Estimates for ideal, clean interfaces

With ML-r2SCAN+rVV10, we obtain for tetragonal Sr4P2O(101)/trigonal SiO2(10-10) a work of separation (WoS) of 2.03 J/m².